Machine-learning estimates, not calculations

orthorhombic BaAu2P4(011) covered by tetragonal CrO2(110) / surrogate r2SCAN+rVV10 (remark: this method failed a lab check: work of separation) / work of separation 1.28 J/m²
Cu3Au(111) on top of HfSiO4(101) / surrogate r2SCAN+rVV10 (remark: this method failed a lab check: a work of adhesion's change between two substrates) / work of separation 1.06 J/m²
orthorhombic BaCO3(100) covered by hexagonal La10Si8O3(10-10) / surrogate r2SCAN+rVV10 (remark: this method failed a lab check: work of separation) / work of separation 0.86 J/m²
Pnma Ru4Si3(010) on P63mc GaN(11-20) / surrogate r2SCAN+rVV10 (remark: this method failed a lab check: work of separation) / work of separation 2.17 J/m²